Estimates for ideal, clean interfaces

## face-centered cubic Al(110) on top of cubic ErSb(100)
estimated r2SCAN+rVV10 results
interface separation energy: 1 J/m²

## bct In(001) on top of orthorhombic RuB$_{2}$(100)
estimated r2SCAN+rVV10 results
interface separation energy: 2 J/m²

## 3C-Ag(111) on top of orthorhombic InI(001)
estimated r2SCAN+rVV10 results
remark: this method failed a lab check: work of separation
interface separation energy: 0.7 J/m²

## Be(0001) deposited on Li$_{2}$O(111)
estimated r2SCAN+rVV10 results
remark: this method failed a lab check: a work of adhesion's change between two substrates
work of interfacial separation per unit area: 0.6 J/m²